Estimates, from a fitted model

# ML-estimated atomic volume [Å³]; ML-estimated Debye temperature Θ_D [K]; ML-estimated bulk modulus B [gigapascals]
Ca11Cr3Re2GeO25: 12.3 488 120
monoclinic ClF2H2P (P2_1/c): 15.1 194 8.5
CdKPrS3: 27 226 33.9
TaGe8H7NO2: 15.3 245 26.3
KHCN4Cl: 14.8 265 16.0
Ge0.05Si0.95BCNH3Cl3: 17.1 218 9.3
Cl3HgK: 28 156 20.9
Al2Co3F12: 11.4 500 70
C6LaMn5: 10.7 592 161
As2CeK3O8: 16.0 339 54
K2PbCr2O8 (R-3m): 15.3 274 44.0
Gd3N9OSi5: 12.0 577 164
ZnAsRh: 15.4 293 132
AgK6Na5O18Te4: 15.5 323 49.0
InHP2O7·3H2O: 9.9 396 35.5
Cs3Eu3S13Se3Si5: 27 191 25.9
In25H19O2: 17.7 187 35.2
Li2As2PdO7: 12.8 336 44.0
BaLuFeCaO5: 14.0 396 117
Al2Ca8Nb3O23Pr3: 12.8 515 141
Ir2Nd2Se7: 22 237 91
AlCF2NaO3: 10.6 546 62
LiReC5H5N3O3: 11.8 267 15.9
Bi2Fe2K2O7: 16.4 269 52